About these data: all values are estimated by a machine-learned model of the named method and are neither calculated nor measured. Some random noise has been added.

[surrogate DFT (r2SCAN)] The separation energy per unit area (after relaxation, impurity kept on the side that minimizes the energy) for an overlayer of Rh (111) on baddeleyite-structured ZrO₂ (1̄11) with a sheet density of 6.8e14 Al atoms per cm² at the buried interface (remark: not checked against measurements) is 1.1 J/m².
Applied to an overlayer of Au (111) on VC (001) with Cr at an areal density of 4.7 nm^-2 at the buried interface (remark: not checked against measurements), surrogate DFT (r2SCAN) gives the work of adhesion (energy per area to part the interface into relaxed surfaces, leaving the impurity where the energy is lower) as about 1.74 J/m².
Estimated relaxed film-substrate work of separation for the Nb (110)/GaN (101̄0) interface after the addition of Mg at 11.4 atoms per nm² (remark: this method failed its lab check) (surrogate r2SCAN+rVV10): 2.53 J/m².
Modelling the TiN (001)/TiSi (210) stack with a sheet density of 7.2e14 Mg atoms per cm² between the layers (remark: not checked against measurements) with surrogate DFT (r2SCAN), one finds that the work of adhesion (energy per area to part the interface into relaxed surfaces, leaving the impurity where the energy is lower) is 1.03 J/m².
Result for Pd (001) deposited over 1/2 ML of N on CdF₂ (111) (remark: not checked against measurements), surrogate DFT (r2SCAN) level, film-substrate work of separation (including relaxation, with the impurity remaining on the surface where it is more stable): about 0.42 J/m².
Q: What is the surrogate DFT (r2SCAN) separation energy per unit area (after relaxation, impurity kept on the side that minimizes the energy) for Ru (0001) on SrO (110) with a sheet density of 1.8e14 C atoms per cm² trapped beneath the film (remark: not checked against measurements)? A: 1.05 J/m².
[surrogate DFT (r2SCAN)] The relaxed work of separation (impurity left on the energetically preferred surface) for an overlayer of Rh (111) on rutile-structured TiO₂ (101) with 6.0e14 atoms/cm² of S at the buried interface (remark: not checked against measurements) is about 0.2 J/m².
Modelling the Nb (110)-on-Ta₂B (101) interface carrying Mg at 11.5 atoms per nm² (remark: not checked against measurements) with surrogate DFT (r2SCAN), one finds that the relaxed adhesion energy (work per area to split the interface, minimized over which surface keeps the impurity) is 2.3 J/m².
Q: What is the surrogate r2SCAN+rVV10 work of separation for Mo (110) deposited over 0.14 ML of H on baddeleyite-structured HfO₂ (111) (remark: this method failed a lab check: a work of adhesion's change between two substrates)? A: 1.5 J/m².
If surrogate r2SCAN+rVV10 is used for Mo (110) on LaAlO₃ (101̄0) with a sheet density of 1.4e15 B atoms per cm² between them (remark: this method failed a lab check: a work of adhesion's change between two substrates), the resulting relaxed separation energy per unit area is 1.6 J/m².
System: Pd (001) bonded to PtCoO₂ (112̄0) with Mg impurities at 9.2e14 cm⁻² in between (remark: this method has passed no lab check, and failed one on pairs that react); functional: surrogate r2SCAN+rVV10; relaxed work of adhesion: 3.04 J/m².
Checked the surrogate r2SCAN+rVV10 relaxed adhesion energy (work per area to split the interface, minimized over which surface keeps the impurity) for the TiN (001)-on-Ni₂B (101) interface carrying 6.3 Cl atoms per square nanometre (remark: this method has passed no lab check, and failed one on pairs that react) and got 1.3 J/m².
The surrogate r2SCAN+rVV10 value of the relaxed film-substrate work of separation for Cu (001)/C-terminated WC (0001) with a sheet density of 1.3e15 Si atoms per cm² between film and substrate (remark: this method has passed no lab check, and failed one on pairs that react) is about 2.9 J/m².
For the relaxed separation work (lower of the values for leaving the impurity on the film or on the substrate) of an overlayer of Au (111) on W₂C (111) with 6.1 atoms/nm² of C at the buried interface (remark: this method has passed no lab check, and failed one on pairs that react), surrogate r2SCAN+rVV10 yields 1.8 J/m².
For the relaxed separation work of SrO-terminated SrTiO₃ (001) coated with Nb (110), with 11.2 atoms of H per square nanometre at the boundary (remark: not checked against measurements), surrogate DFT (r2SCAN) yields 0.3 J/m².
Here the relaxed separation work for an overlayer of Nb (110) on Ti-terminated Ti₂AlN (0001) with 2.6e14 C atoms per square centimetre at the buried interface (remark: not checked against measurements) is given by surrogate DFT (r2SCAN) as about 4.9 J/m².
The surrogate r2SCAN+rVV10 number for the relaxed adhesion energy (work per area to split the interface, minimized over which surface keeps the impurity) of TiN (001) bonded to Mo₂C (111) with F at 9.5 atoms per nm² in between (remark: this method has passed no lab check, and failed one on pairs that react) is about 1.7 J/m².
What does surrogate r2SCAN+rVV10 give for the relaxed separation work (lower of the values for leaving the impurity on the film or on the substrate) of Sb (0001) deposited over C at an areal density of 4.9 nm^-2 on NiGe (011) (remark: this method has passed no lab check, and failed one on pairs that react)? 0.36 J/m².
